Surrogate-model predictions

{"compound": "Ta₂Ni(110) [I4/mcm]/TaNi₃(100) [Pmmn]", "method": "estimated r2SCAN+rVV10", "ideal work of separation (W_sep) [J m-2]": 5.5}
{"compound": "In₂S₃(001) [I4₁/amd]/GaN(11-20) [P6₃mc]", "method": "estimated r2SCAN+rVV10", "ideal work of separation (W_sep) [J m-2]": 1.46}
{"compound": "Ta₂N(11-2-1) [P-31m]/NbB(111) [Cmcm]", "method": "estimated r2SCAN+rVV10", "ideal work of separation (W_sep) [J m-2]": 4.47}
{"compound": "LaH₂(111) [Fm-3m]/WC(10-11) [P-6m2]", "method": "estimated r2SCAN+rVV10", "ideal work of separation (W_sep) [J m-2]": 2.55}
{"compound": "NbO(100) [Pm-3m]/Co₂MnGa(110) [Fm-3m]", "method": "estimated r2SCAN+rVV10", "ideal work of separation (W_sep) [J m-2]": 4.07}
{"compound": "Ru₂Si(010) [Pnma]/Ti₂O₃(01-12) [R-3c]", "method": "estimated r2SCAN+rVV10", "ideal work of separation (W_sep) [J m-2]": 2.84}
{"compound": "P63/mmc Mg(0001) on I4/mcm V5Si3(101)", "method": "estimated r2SCAN+rVV10", "ideal work of separation (W_sep) [J m-2]": 2.24}
{"compound": "Ce(111) on SiO2(101) (α-cristobalite structure)", "method": "estimated r2SCAN+rVV10", "remark": "this method failed a lab check: a work of adhesion's change between two substrates", "separation work [J m-2]": 0.6}